Estimated by a model fitted to DFT

Task: estimate the ML-estimated r2SCAN+rVV10 result for a CuRhO2 (01-12) (R-3m)/PbBrF (001) (P4/nmm) stack.
Answer: work of separation 0.57 J/m²